Task: estimate the ML-r²SCAN result for MoCoNi4 [C2/m].
Answer: cohesive energy per atom 4.79 eV/atom

Q: What does ML-r²SCAN+rVV10 give for K₃Rb₃V₂Cl₃F₁₂ [C2/c, #15]?
A: The cohesive energy per atom is 4.21 eV/atom.

Task: estimate the ML-r²SCAN result for ordered Mg₂Sn₀.₅Si₀.₅ [R3̄m, #166].
Answer: cohesive energy per atom 2.68 eV/atom

Q: What does ML-r²SCAN give for SrZn₂Ga₃ [P6/mmm, #191]?
A: The cohesive energy per atom is 2.46 eV/atom.

Q: What does ML-r²SCAN give for Mn2Fe3Al4 [C2/m]?
A: The cohesive energy per atom is 4.08 eV/atom.

Task: estimate the ML-r²SCAN result for Zr₉Re₁₂Ir₈N₆ [P312, #149].
Answer: cohesive energy per atom 7.34 eV/atom

Q: What does ML-r²SCAN give for Ni2PdZn [I4/mmm]?
A: The cohesive energy per atom is 3.85 eV/atom.

Q: What does ML-r²SCAN give for TiIn₂As₂P₆ [Immm, #71]?
A: The cohesive energy per atom is 3.46 eV/atom.

Task: estimate the ML-r²SCAN+rVV10 result for Na₂NpBr₆ [C2/m, #12].
Answer: cohesive energy per atom 3.46 eV/atom

Task: estimate the ML-r²SCAN result for ScHf₃C₄ [P2₁/m, #11].
Answer: cohesive energy per atom 7.60 eV/atom

Q: What does ML-r²SCAN give for Ca₂TaAlPt [Fm3̄m, #225]?
A: The cohesive energy per atom is 4.65 eV/atom.

Q: What does ML-r²SCAN give for Sr4Ca2Pd3Pt3O18 [P-1]?
A: The cohesive energy per atom is 4.75 eV/atom.

Q: What does ML-r²SCAN give for La₆MnAu₂N [P2₁/c, #14]?
A: The cohesive energy per atom is 4.52 eV/atom.

Task: estimate the ML-r²SCAN result for Mg₄TaN₄ [P2₁/c, #14].
Answer: cohesive energy per atom 4.80 eV/atom

Q: What does ML-r²SCAN give for La₂Rh₄AlGe₃ [P4̄m2, #115]?
A: The cohesive energy per atom is 5.46 eV/atom.

Q: What does ML-r²SCAN give for NiMn₄O [R3m, #160]?
A: The cohesive energy per atom is 3.95 eV/atom.

Q: What does ML-r²SCAN+rVV10 give for KIn₂USe₈ [P2/m, #10]?
A: The cohesive energy per atom is 3.65 eV/atom.

Task: estimate the ML-r²SCAN+rVV10 result for Ni5GaSe2 [I4/mmm].
Answer: cohesive energy per atom 4.46 eV/atom

Task: estimate the ML-r²SCAN result for CaAu₄As₂ [R3̄m, #166].
Answer: cohesive energy per atom 3.42 eV/atom

Task: estimate the ML-r²SCAN+rVV10 result for Se₂₄H₃₄O₁₄ [P1̄, #2].
Answer: cohesive energy per atom 3.12 eV/atom

Task: estimate the ML-r²SCAN result for GaGe₃N₅ [P1, #1].
Answer: cohesive energy per atom 4.48 eV/atom

Task: estimate the ML-r²SCAN+rVV10 result for Sc₅Cu₂Ag₃Mo₅Se₅ [R3m, #160].
Answer: cohesive energy per atom 4.82 eV/atom

Q: What does ML-r²SCAN+rVV10 give for SiP₂Se₆ [R3, #146]?
A: The cohesive energy per atom is 3.29 eV/atom.

Task: estimate the ML-r²SCAN+rVV10 result for Ca₂Ga₂PN₅ [I2₁2₁2₁, #24].
Answer: cohesive energy per atom 4.77 eV/atom